Estimated by a model fitted to DFT

compound; functional; remark; separation work [J m⁻²]
LaNi2(110) (Fd-3m)/TiSi2(021) (Cmcm) interface; ML-estimated r2SCAN+rVV10; -; 3.4
Na3OCl(110) (Pm-3m)/Bi2SiO5(110) (Cmc21) interface; ML-estimated r2SCAN+rVV10; -; 1.2
P4/nmm LaOF(100) on Pm-3m BaSnO3(110); ML-estimated r2SCAN+rVV10; -; 1.8
Pm-3m YAg(100) on F-43m CuI(100); ML-estimated r2SCAN+rVV10; this method failed a lab check: work of separation; 1.5